Surrogate-model predictions

At the estimated r²SCAN level, zirconium hopping between interstitial positions in bulk 2H-WSe2 (q = +2) shows a migration barrier of 1.83 eV.

According to surrogate r²SCAN, vacancy-mediated oxygen diffusion on the silicon sublattice in 4H-SiC (q = -2) has a migration barrier of 6.07 eV.

At the ML-r²SCAN level, lanthanum hopping between interstitial positions in ordered zinc-blende Si0.5Ge0.5 (q = +1) shows a migration barrier of 1.61 eV.

At the ML-predicted r²SCAN level, vacancy-mediated boron diffusion on the hafnium sublattice in monoclinic HfO2 (q = -5) shows a migration barrier of 2.35 eV.

At the ML-r²SCAN level, Y migration by the vacancy mechanism in TaC in Fm-3m (rock-salt, on Ta's site, paired with a vacancy of Ta) shows a migration barrier of 4.89 eV.

According to ML-predicted HSE06, silicon hopping between interstitial positions in zinc-blende ZnS (q = 0) has a migration barrier of 0.78 eV.

According to estimated HSE06, tungsten hopping between interstitial positions in zinc-blende CdTe (q = +2) has a migration barrier of 1.05 eV.

At the ML-r²SCAN level, Ru migration by the interstitial mechanism in BN in P63/mmc (hexagonal, charge +2) shows a migration barrier of 0.75 eV.

At the surrogate r²SCAN level, Zn migration by the interstitial mechanism in C in Fd-3m (diamond-cubic, charge 0) shows a migration barrier of 2.67 eV.

At the ML-predicted HSE06 level, C migration by the interstitial mechanism in ZnTe in F-43m (zinc-blende, charge 0) shows a migration barrier of 0.75 eV.

According to ML-r²SCAN, cobalt hopping between interstitial positions in zinc-blende ZnSe (q = 0) has a migration barrier of 0.27 eV.

According to ML-predicted r²SCAN, N migration by the interstitial mechanism in ZrSiO4 in I41/amd (zircon-type, charge -1) has a migration barrier of 1.26 eV.